Calculated results with some random noise added

* monoclinic HfO2, Sc-on-Hf substitution with a vacancy on the O sublattice as its nearest neighbour: approximate HSE06 (remark: at or just beyond a band edge in HSE06) -2/-3 charge-state transition energy above the VBM 6.24 eV